These calculated values have been blurred a little, so none is exact

[approximate HSE06] monoclinic ZrO2, Sc on Zr's site next to Ta on Zr's site: binding energy (positive if they attract) (Sc_Zr(-1) + Ta_Zr(0) → Sc_Zr–Ta_Zr(-1)) = -0.05 eV